Estimates, from a fitted model

Columns: ML-estimated refractive index; ML-estimated average volume per atom [Å³/atom]; ML-estimated room-temperature thermal conductivity [W/(m K)]; ML-estimated bulk modulus [GPa]
Rb2Ca2N3O12 | 1.5, 14.86, 1.5, 31.1
MgNa3S6C2Cl | 1.9, 21.9, 1.1, 22.8
Zn3Re2NiW3O20 | 2.1, 12.85, 1.9, 87
cubic Cs2Mg2Mo3O12 (space group P213, No. 198) | 1.7, 17.97, 1.6, 31.9
Zn3Cr4Sb6O24 | 2.1, 10.96, 6.1, 189
Na2OsCCl5O | 1.7, 23.2, 0.8, 14.0
rhombohedral CaZn(CO3)2 (space group R-3, No. 148) | 1.7, 10.61, 3.2, 100
AgGaH2SiO5 | 1.7, 10.53, 1.8, 83
Ca4Fe6O13 | 2.3, 11.38, 5.5, 152
cubic Tb2Zr2O7 (space group Fd-3m, No. 227) | 2.0, 13.25, 1.9, 169
La2Cd4O7 | 2.2, 14.94, 2.4, 121
Cs2NiH12S2O14 | 1.5, 11.73, 1.1, 22.0
SrTiSi3O9 | 1.7, 12.69, 2.7, 119
Li3Ti2Cl11 | 1.9, 22.5, 1.1, 16.3
BaH12Br2O6 | 1.6, 11.91, 1.3, 21.2
Ba0.0103Sr0.1187Cd0.541Pb0.33F2 | 1.6, 14.63, 0.9, 76
Ba2SrCuSb2O | 3.3, 29.0, 1.0, 44.7
BaSBrF7 | 1.5, 17.38, 0.73, 19.8
K2Gd2Te3O10 | 1.9, 17.20, 1.2, 43.9
Ga1.6Hf0.4O3 | 1.9, 11.43, 6.6, 164
K4Mg5ZnCr6O26 | 1.9, 14.62, 2.3, 42.8
NaY(MoO4)2 | 2.0, 13.12, 3.0, 86
Yb2Se5CuNi | 2.8, 21.2, 1.2, 67
Rb2Sr2Mo3O12 | 1.7, 17.89, 1.5, 30.6